Surrogate-model predictions

3C-SiC in F-43m, Cl on C's site next to Ti on Si's site by surrogate HSE06 (remark: shallow levels aren't counted) => transition level above valence band (+3/+2) 1.35 eV